# A fitted model's guesses for known or invented materials (not first-principles results)

2L-AuLiCl<sub>4</sub>
functional: ML-r2SCAN+rVV10
remark: this method failed a lab check
interlayer separation energy: 0.213 J/m²

Ge<sub>2</sub>O<sub>6</sub>Ru(10-11) surface (P-31m)
functional: ML-r2SCAN
ionization potential: 6.29 eV

Sr<sub>2</sub>B<sub>2</sub>O<sub>5</sub>(001) (P2<sub>1</sub>/c)/Si(110) (Fd-3m) heterojunction, lattice match 2
functional: ML-r2SCAN+rVV10 with HSE06 band edges
barrier height for holes going from Sr<sub>2</sub>B<sub>2</sub>O<sub>5</sub> to Si: -4.13 eV

amorphous 79.5TiO<sub>2</sub>·13.3Nb<sub>2</sub>O<sub>5</sub>·7.2La<sub>2</sub>O<sub>3</sub>
functional: ML-r2SCAN with HSE06's shift
remark: a learned potential made the glass; this method failed a lab check
predicted optical band gap (Tauc): 4.12 eV

Ag<sub>2</sub>La<sub>6</sub>S<sub>9</sub>Sb<sub>10</sub>Te<sub>5</sub> (C2/c)
functional: ML-HSE06
predicted band gap: 0.61 eV

Na2ZnSiTe4 (I-42m), (110) surface
functional: ML-r2SCAN+rVV10
ionization potential: 3.92 eV

junction between GaAs and GaAs<sub>0.4375</sub>Sb<sub>0.5625</sub> grown on In<sub>0.75</sub>Al<sub>0.25</sub>As(001)
functional: ML-HSE06 + spin-orbit coupling
remark: this method failed a lab check
barrier height for holes going from GaAs to GaAs<sub>0.4375</sub>Sb<sub>0.5625</sub>: -0.17 eV

GeS<sub>7</sub>Sb<sub>4</sub> (P2<sub>1</sub>/m), S-site F, at the allowed chemical potentials that minimize its formation energy
functional: ML-r2SCAN+rVV10 with HSE06 band edges
remark: further charges may be stable
midgap formation energy: 0.30 eV